## film of Fd-3m MgAl2O4(100) on R-3m Ba2NF(10-14)
ML-r2SCAN+rVV10 with HSE06 band edges results
valence band lineup (MgAl2O4 measured from Ba2NF): -3.9 eV

## Fd-3m MgAl2O4(100) on I-42m Cu2ZnGeSe4(001)
ML-r2SCAN+rVV10 with HSE06 band edges results
valence band lineup (MgAl2O4 measured from Cu2ZnGeSe4): -3.6 eV

## film of I41/amd TiO2(112) on F-43m BP(110)
ML-r2SCAN+rVV10 with HSE06 band edges results
valence band lineup (TiO2 measured from BP): -2.8 eV

## film of P63/mmc SrIn2P2(10-10) on Fm-3m CaF2(110), fit 2
ML-r2SCAN+rVV10 with HSE06 band edges results
valence band lineup (SrIn2P2 measured from CaF2): 6.7 eV

## film of F-43m CdS(100) on P212121 BeO2H2(011)
ML-r2SCAN+rVV10 with HSE06 band edges results
valence band lineup (CdS measured from BeO2H2): 2.6 eV

## film of Fm-3m BaF2(111) on Pm-3m BaZrO3(100)
ML-r2SCAN+rVV10 with HSE06 band edges results
valence band lineup (BaF2 measured from BaZrO3): -2.9 eV

## Pnma PbBr2(001) on R-3m KDyS2(0001), fit 2
ML-r2SCAN+rVV10 with HSE06 band edges results
remark: 4f levels left out
valence band lineup (PbBr2 measured from KDyS2): -1.4 eV

## film of I41/a SrMoO4(001) on P-421m BaTe3(001)
ML-r2SCAN+rVV10 with HSE06 band edges results
valence band lineup (SrMoO4 measured from BaTe3): -2.4 eV

## film of Fm-3m CaTe(100) on P3121 Se(10-10), fit 2
ML-r2SCAN+rVV10 with HSE06 band edges results
valence band lineup (CaTe measured from Se): 0.6 eV

## C2/m In2Ge2O7(010) on R-3m Ba2NF(10-14)
ML-r2SCAN+rVV10 with HSE06 band edges results
valence band lineup (In2Ge2O7 measured from Ba2NF): -3.2 eV

## film of Fm-3m PbF2(110) on Fd-3m Si(111), fit 2
ML-r2SCAN+rVV10 with HSE06 band edges results
valence band lineup (PbF2 measured from Si): -3.0 eV

## R-3m YOF(0001) on R-3m LiCoO2(10-14)
ML-r2SCAN+rVV10 with HSE06 band edges results
valence band lineup (YOF measured from LiCoO2): -1.3 eV